Values estimated by a neural network for possibly hypothetical materials (not first-principles results).

TbZn11Al in C2/m, Al and Zn on each other's sites, charge: 0
functional: ML-r2SCAN
antisite pair formation energy (nearby sites): -0.06 eV

monoclinic lanthanum sesquioxide (La2O3) in Cm, No. 8, (100) slab
functional: ML-r2SCAN+rVV10
ionization potential: 4.79 eV

monoclinic NbSb2(20-1) contact to cubic Ag2MoO4(110)
functional: ML-r2SCAN+rVV10 with HSE06 band edges
remark: this method failed a lab check
barrier height ΦBn: 1.72 eV

LaGa0.75Sc0.25O3/Sr0.5Pb0.5Zr0.5Ti0.5O3 on K0.5Ag0.5TaO3(001)
functional: an ML model of a dielectric-dependent hybrid + SOC
remark: this method failed a lab check
ΔEv (LaGa0.75Sc0.25O3 relative to Sr0.5Pb0.5Zr0.5Ti0.5O3): -0.94 eV

tetragonal MgGeP2(110)/trigonal Hf2N2S(0001) heterostructure
functional: ML-r2SCAN+rVV10 with HSE06 band edges
ΔEv (MgGeP2 relative to Hf2N2S): 0.46 eV

hexagonal elemental iron (Fe) in P63/mmc, No. 194, dilute Pd solute
functional: ML-r2SCAN
solution energy relative to the elemental solute: 0.18 eV

monoclinic La3MnGa6Si8 in C2, No. 5
functional: ML-r2SCAN
ωp: 2.77 eV

Ba2Sr2In9Sn2Pd in P1
functional: ML-r2SCAN
ωp: 2.90 eV